Rough figures, taken from calculations and perturbed at random

{"formula": "monoclinic HfO2", "sg": "P21/c", "case": "single Ba atom replacing Hf as a nearest neighbour of one Cu atom in an interstitial position", "xc": "approximate HSE06", "transition level below conduction band (-1/-3) [eV]": -0.17}